Surrogate-model predictions

| crystal | method | remark | work of separation [J/m²] |
|---|---|---|---|
| PtS(101) [P42/mmc]/Tl2PtCl6(100) [Fm-3m] interface | ML-r2SCAN+rVV10 | - | 0.76 |
| Ti5Si3(10-10) [P63/mcm]/Gd3NbO7(010) [Cmcm] interface | ML-r2SCAN+rVV10 | this method failed a lab check: work of separation | 1.61 |
| SrRuO3(010) [Pnma]/As2Te3(001) [C2/m] interface | ML-r2SCAN+rVV10 | this method failed a lab check: work of separation | 0.87 |
| Pm-3m VIr3(100) on P4/nmm LiOH(001) | ML-r2SCAN+rVV10 | this method failed a lab check: work of separation | 0.83 |